* 1L gallium telluride/nickel disilicide (110) interface: ML-r²SCAN+rVV10 with HSE06 band edges (remark: this method failed a lab check) φBn 0.86 eV